Rough figures, taken from calculations and perturbed at random

approximate HSE06 run on wurtzite AlN, S on N's site next to Sc on Al's site finished: (+1/0) level measured from the valence band maximum = 4.62 eV
approximate HSE06 run on cuprite (Cu2O), Cl-on-O substitution and the O vacancy side by side finished: binding energy with pair and constituents neutral = 0.68 eV
approximate HSE06 run on bixbyite Y2O3, Si on Y's site next to Zr on Y's site finished: binding energy (positive if they attract) (Si_Y(-1) + Zr_Y(0) → Si_Y–Zr_Y(-1)) = 0.82 eV
approximate HSE06 run on β-Ga2O3, Zn_Ga-V_O complex finished: binding energy at E_F = the host's own trapped hole's level = 0.06 eV
approximate HSE06 run on rutile TiO2, Al_Ti substitution next to gallium on the titanium site (remark: sensitive to the host's soft mode; the host may rearrange around Al_Ti–Ga_Ti(+1)) finished: location of ε(+1/0) above the valence band edge = 0.61 eV
approximate HSE06 run on α-Al2O3, nearest-neighbor pair of zinc substituting for aluminum and substitutional carbon on the oxygen sublattice (remark: C_O–Zn_Al(+5) may not be converged; the host may rearrange around C_O–Zn_Al(+5); C_O(+6) may not be converged) finished: binding energy (positive if they attract) (C_O(+6) + Zn_Al(-1) → C_O–Zn_Al(+5)) = 3.19 eV
approximate HSE06 run on bixbyite Sc2O3, empty O lattice site paired with the N_O substitutional defect at nearest-neighbour distance (remark: N_O–v_O(+6) may not be converged) finished: energy released by the reaction N_O(+4) + v_O(+2) → N_O–v_O(+6) = -1.15 eV
approximate HSE06 run on diamond cubic Si (space group Fd-3m), P substituting for Si directly beside Bi on the Si sublattice finished: energy of the +1/0 transition above the valence band top = 0.42 eV
approximate r2SCAN run on monoclinic HfO2, Br interstitial, q = -1 (remark: The r2SCAN search in 240 sites also met a path whose top is at only about 1.2 eV) finished: migration barrier (within the (1 0 0) plane) = 1.43 eV
approximate HSE06 run on α-GaN, nearest-neighbour pair of the Be-on-Ga substitution and one Fe atom in place of a host Ga atom finished: location of ε(-1/-2) above the valence band edge = 3.06 eV
approximate r2SCAN run on Ta (space group Im-3m), vacancy-mediated Ti_Ta (V_Ta partner), bcc finished: diffusion barrier (in all three dimensions) = 0.96 eV
approximate HSE06 run on zinc-blende GaAs, Zn replacing a Ga atom beside a N atom occupying an As site finished: binding energy of the pair in charge state -1 = 0.41 eV
approximate r2SCAN run on Si3N4 (space group P63/m), Ca(i)^+2, β-phase finished: activation energy for migration (along [0 0 1]) = 0.23 eV
approximate r2SCAN run on diamond, Ge_int in the +2 charge state finished: kinetic barrier to long-range diffusion (in all three dimensions) = 5.41 eV
approximate HSE06 run on bulk 2H-WS2, Na_i^+1 (remark: r2SCAN's barrier changed by -0.16 eV from the smaller supercell to the larger, so it may not be converged in the cell's size) finished: rate-limiting migration barrier (within the (0 0 1) plane) = 0.85 eV
approximate HSE06 run on hexagonal La2O3, H_i interstitial beside Al replacing a La atom finished: E(+1/-1) − E_VBM = 3.82 eV
approximate HSE06 run on germanium, Ge vacancy as a nearest neighbour of P at a site normally held by Ge finished: pair binding energy for a Fermi level at the valence band's top = 0.76 eV
approximate HSE06 run on 4H-SiC, N_i defect paired with N at a site normally held by C at nearest-neighbour distance finished: +2/+1 ionization level above the VBM = 0.09 eV
approximate HSE06 run on InGaZnO4 (space group P2/m), Si on Ga's site next to Sn on Ga's site, an ordered alloy finished: pair binding energy at total charge +2 = -0.51 eV
approximate HSE06 run on rutile GeO2 (space group P42/mnm), F-on-O substitution paired with the As_Ge substitutional defect at nearest-neighbour distance finished: binding energy in the neutral charge state = 1.55 eV
approximate HSE06 run on HfSiO4 (space group I41/amd), first-neighbour pair formed by the O monovacancy and a single H interstitial (remark: the atom fills the vacancy) finished: transition level above valence band (+3/+1) = 2.77 eV
approximate HSE06 run on monoclinic ZrO2 (space group P21/c), La_Zr substitution paired with substitutional Sr on the Zr sublattice (remark: the host may rearrange around La_Zr–Sr_Zr(-1); the host may rearrange around Sr_Zr(0)) finished: energy lowering upon pairing, La_Zr(-1) + Sr_Zr(0) → La_Zr–Sr_Zr(-1) = 0.56 eV
approximate HSE06 run on cubic BN, single Mg atom replacing B with the B monovacancy as its nearest neighbour (remark: Mg_B–v_B(-4) may not be converged; Mg_B–v_B can rearrange into a lower defect; v_B(-3) may not be converged) finished: energy lowering upon pairing, Mg_B(-1) + v_B(-3) → Mg_B–v_B(-4) = -1.46 eV
approximate HSE06 run on wurtzite ZnO (space group P63mc), nearest-neighbour configuration of one In atom in place of a host Zn atom and one N atom in place of a host O atom finished: binding energy in the neutral charge state = 2.23 eV